Predictions of a model fitted to DFT (not first-principles results):

With ML-DFT (r2SCAN), we obtain for TaNbOs8 [P4/m, tetragonal] a hyperbolic bandwidth of 0.00 eV.